Output of a DFT surrogate for real and hypothetical materials (not first-principles results).

We ran ML-r2SCAN meta-GGA on Y3Au4In2 in C2/m and found that its ħω_p is 4.03 eV. We ran ML-r2SCAN meta-GGA on Mn6V3Cr5Ni6 in P4/mmm and found that its ħω_p is 2.81 eV.